In place of calculations or measurements, all entries below give a machine-learned model's estimate of what the named method would yield. Some random noise has been added.

For C substituting for Si at an interface site in the Zr2Si/Si(111) stack (remark: an idealized interface), the interface segregation energy expected from ML-r2SCAN is -0.7 eV.
The ML-HSE06 result for the pair binding energy (energy of the isolated neutral defects minus that of the neutral pair) of one Cu atom in an interstitial position as a nearest neighbour of a vacant Si site in Si2N2O is about 8.1 eV.
Based on ML-HSE06, the neutral-pair binding energy for the Ge-on-Si substitution adjacent to Zn substituting for Si in 4H-SiC is estimated at about 0.45 eV.
Evaluating the interfacial work of separation for the RuAl(110)/B-ended aluminium diboride-type ZrB2(0001) interface after the addition of 0.69 ML of S (remark: this method has passed no lab check, and failed one on pairs that react) with ML-r2SCAN+rVV10 gives 1.0 J/m2.
The ML-r2SCAN number for the best-site segregation energy (interface minus semiconductor interior) of the YRh2 (relaxed from COD 1537870)/SiGe(001) heterointerface hosting one Ga atom in place of a host Si atom (remark: an idealized interface) is -0.9 eV.
The value we adopt for the ML-HSE06 pair binding energy (energy of the isolated neutral defects minus that of the neutral pair) of the 1NN complex of one Co atom in place of a host Hf atom with Te substituting for O in HfSiO4 (I41/amd) is 3.8 eV.
Checked the ML-r2SCAN bulk-to-interface transfer energy (dopant energy at the best interface site minus that in the semiconductor) for the F interstitial placed at the Pb (fcc)-on-Si(110) interface (remark: an idealized interface) and got -2.31 eV.
Density functional theory with ML-HSE06 puts the neutral-state binding energy for Ti on the La sublattice in the first coordination shell of the Mn interstitial in LaAlO3 at 3.99 eV.
[ML-r2SCAN] The dopant segregation energy (positive if the dopant prefers the semiconductor interior to every interface site) for the W_i defect sitting between the Yb3Ge5 film and the Si(111) surface (remark: an idealized interface) is -0.9 eV.
